Machine-learning estimates, not calculations

1. β-Ga2O3, complex of La replacing a Ga atom and substitutional Mo on the Ga sublattice: ML-predicted HSE06 complex binding energy, La_Ga(0) + Mo_Ga(0) → La_Ga–Mo_Ga(0) 0.09 eV
2. baddeleyite-type HfO2, F on O's site next to Nb on Hf's site: surrogate HSE06 binding energy of the pair in charge state -2 0.27 eV
3. zinc-blende GaAs, Ta on Ga's site next to a vacancy of Ga: ML-predicted HSE06 energy released by the reaction Ta_Ga(+2) + v_Ga(-1) → Ta_Ga–v_Ga(+1) 0.9 eV
4. zinc-blende InP, Cr_i-H_i complex: ML-HSE06 neutral-state association energy 0.83 eV
5. h-BN (P63/mmc), B_N-Co_i complex: ML-estimated HSE06 binding energy of the complex formed via B_N(0) + Co_i(+2) → B_N–Co_i(+2) 1.92 eV
6. rutile SnO2, Cl on O's site next to Zr on Sn's site: estimated HSE06 Fermi-level-dependent binding energy at mid-gap 0.12 eV
7. θ-Al2O3, nearest-neighbor pair of a N_i interstitial and an extra, interstitial hydrogen atom: estimated HSE06 binding energy (positive if they attract) (H_i(+1) + N_i(+1) → H_i–N_i(+2)) -0.3 eV
8. rutile GeO2 (P42/mnm), substitutional Na on the Ge site adjacent to the N-on-O substitution: ML-HSE06 binding energy for E_F pinned at mid-gap 0.26 eV
9. 4H-SiC (P63mc), complex of Cu substituting for C and an O_C substitution: ML-predicted HSE06 binding energy when E_F lies at the conduction band's bottom 1.5 eV
10. diamond-cubic Ge, extra Na atom between lattice sites in the first coordination shell of the Bi_Ge substitutional defect: surrogate HSE06 binding energy (positive if they attract) (Bi_Ge(+1) + Na_i(+1) → Bi_Ge–Na_i(+2)) -0.26 eV
11. HfZrO4 (Pc), N interstitial next to the B_Hf substitutional defect, an ordered alloy: ML-predicted HSE06 binding energy for E_F pinned at the conduction band's bottom 0.37 eV
12. wurtzite GaN, Ta_Ga-H_i pair: ML-estimated HSE06 binding energy of the pair in charge state 0 1.42 eV
13. monoclinic ZrO2, Al on Zr's site next to interstitial O: ML-estimated HSE06 neutral binding energy 1.16 eV
14. α-quartz SiO2, Cu interstitial with interstitial H as its nearest neighbour: ML-estimated HSE06 defect-pair binding energy for Cu_i(-1) + H_i(-1) → Cu_i–H_i(-2) -0.35 eV
15. fluorite CeO2, Ga in place of one Ce atom next to a C interstitial: ML-predicted HSE06 stabilization energy of the pair in Ga_Ce(-1) + C_i(-1) → Ga_Ce–C_i(-2) 1.26 eV
16. anatase TiO2, tellurium replacing an oxygen atom beside substitutional iodine on the oxygen sublattice: ML-predicted HSE06 binding energy (positive if they attract) (I_O(+1) + Te_O(0) → I_O–Te_O(+1)) 0.08 eV